Surrogate-model predictions

| crystal | case | functional | result |
|---|---|---|---|
| baddeleyite (ZrO2) | C substituting for Zr next to an extra Mn atom between lattice sites | ML-HSE06 | energy released by the reaction C_Zr(0) + Mn_i(+3) → C_Zr–Mn_i(+3) 2.19 eV |
| monoclinic HfO2 | Si substituting for O next to the N-on-O substitution | surrogate HSE06 | binding energy (positive if they attract) (N_O(-1) + Si_O(+4) → N_O–Si_O(+3)) 2.82 eV |